CaMoF6 (R-3) was studied in ML-r2SCAN+U, where its volume dependence of the magnetic moment, ∂ln m/∂ln V equals 0.00. Within ML-DFT-r2SCAN, Sc2HfCo2 (Immm) is found to have a volume dependence of the magnetic moment, ∂ln m/∂ln V of 7.33. Hf6MgMnSi3Ge4 (P-62m) was studied in ML-DFT-r2SCAN, where its volume dependence of the magnetic moment, ∂ln m/∂ln V equals 1.61. Within ML-DFT-r2SCAN, Ti7Co4Ag2W (F-43m) is found to have a volume dependence of the magnetic moment, ∂ln m/∂ln V of 2.10. Co2MnO5 (C2/c) was studied in ML-r2SCAN+U, where its volume dependence of the magnetic moment, ∂ln m/∂ln V equals 0.77. Within ML-r2SCAN+U, PbFeF6 (R-3) is found to have a volume dependence of the magnetic moment, ∂ln m/∂ln V of -0.05. Within ML-DFT-r2SCAN, CrHfIrGe (F-43m) is found to have a volume dependence of the magnetic moment, ∂ln m/∂ln V of 1.35. Zn4Fe2CoSn8 (Cmm2) was studied in ML-DFT-r2SCAN, where its volume dependence of the magnetic moment, ∂ln m/∂ln V equals 2.33. Within ML-DFT-r2SCAN, Sc2CoAuC (P4/mmm) is found to have a volume dependence of the magnetic moment, ∂ln m/∂ln V of 2.71. Na2MnF5 (P21/c) was studied in ML-r2SCAN+U, where its volume dependence of the magnetic moment, ∂ln m/∂ln V equals 0.04. Within ML-DFT-r2SCAN, CuInV4Se8 (F-43m) is found to have a volume dependence of the magnetic moment, ∂ln m/∂ln V of 0.44. Within ML-DFT-r2SCAN, Ir5Ni4 (I4/mmm) is found to have a volume dependence of the magnetic moment, ∂ln m/∂ln V of 5.84. Y2CrRuSi2 (P-4m2) was studied in ML-DFT-r2SCAN, where its volume dependence of the magnetic moment, ∂ln m/∂ln V equals 0.76. Mn3InN (Pm-3m) was studied in ML-DFT-r2SCAN, where its volume dependence of the magnetic moment, ∂ln m/∂ln V equals 0.73. C12H34Gd2Cl2S26P4 (P-1) was studied in ML-r2SCAN+rVV10, where its volume dependence of the magnetic moment, ∂ln m/∂ln V equals -0.02. AgCr2Se4 (I-4) was studied in ML-r2SCAN+rVV10, where its volume dependence of the magnetic moment, ∂ln m/∂ln V equals 0.51. Within ML-r2SCAN+U, MnZnSbF6 (C2/c) is found to have a volume dependence of the magnetic moment, ∂ln m/∂ln V of 0.01. CeNiPb (Pnma) was studied in ML-DFT-r2SCAN, where its volume dependence of the magnetic moment, ∂ln m/∂ln V equals 1.33. MgCoAs2O7 (P21/c) was studied in ML-r2SCAN+U, where its volume dependence of the magnetic moment, ∂ln m/∂ln V equals 0.02. Within ML-DFT-r2SCAN, Co3ScSn2 (P6/mmm) is found to have a volume dependence of the magnetic moment, ∂ln m/∂ln V of 1.84. Within ML-r2SCAN+U, Sr2NiF8 (C2/m) is found to have a volume dependence of the magnetic moment, ∂ln m/∂ln V of 0.14. Within ML-DFT-r2SCAN, Li3Al6NiGe2 (Fm-3m) is found to have a volume dependence of the magnetic moment, ∂ln m/∂ln V of 1.60. Mn22In7N2O7 (P63mc) was studied in ML-DFT-r2SCAN, where its volume dependence of the magnetic moment, ∂ln m/∂ln V equals 0.56. SrTaCu2As3 (Cmce) was studied in ML-DFT-r2SCAN, where its volume dependence of the magnetic moment, ∂ln m/∂ln V equals 1.38.